Estimates, from a fitted model

# ML-estimated formation enthalpy per atom [eV atom⁻¹]; ML-estimated shear modulus G [GPa]
Au2Zn -0.18, 27.4
ZrB3 -0.79, 203
Zn2P -0.25, 36.2
rubidium copper trifluoride -2.39, 26.7
IKO2 -1.08, 11.7
Rh3Al -0.52, 90
YP11Ti -0.51, 51
Ga2Lu3 -0.61, 37.5
nickel monoiodide -0.23, 13.5
Co0.85Ni0.15Se0.89 -0.34, 39.4
CoY -0.17, 33.4
Mo0.92Nb0.08S2 -0.99, 39.1
BaMgSi2O6 -3.32, 47.0
ZrCu2O4 -2.07, 61
LiBrO4 -0.41, 16.1
ZrGe2O6 -2.59, 113
K9H3Nd3B7O21 -2.62, 23.0
LiTmO2 -3.28, 60
TiF0.03H1.47 (Fm-3m) -0.49, 57
Ir0.6432Zr0.0268S2 -0.50, 74
Sn3Sb4 -0.06, 21.4
GdP6 -0.56, 35.0
Ga2Gd3P7Sr3 -1.27, 36.9
MnRu4 -0.01, 152
CrLi3F6 -3.13, 33.2
SnNa2S3 -1.01, 11.9
Pt4Sc3 -1.15, 49.6
Eu4Co2Sb2W2Se15 -0.96, 20.2
KBS2O8 (C2/m) -1.90, 17.2
Rh3N5 0.21, 150
ZrAu1.2Zn1.8 (Pm-3m) -0.48, 51
CuRuO3 -0.99, 62